These calculated values have been blurred a little, so none is exact

approximate r²SCAN run on tetragonal SrTiO3, diffusion of interstitial vanadium, net charge +5 finished: migration barrier for 3D percolation = 1.79 eV